Machine-learning estimates, not calculations

1. tetragonal Ta3B2(110) on top of hexagonal YCu5(11-21): ML-predicted r2SCAN+rVV10 work of separation W_sep 3.77 J/m^2
2. rhombohedral Bi2Te2S(0001) on top of rhombohedral RbNdS2(10-11): ML-predicted r2SCAN+rVV10 work of separation W_sep 0.21 J/m^2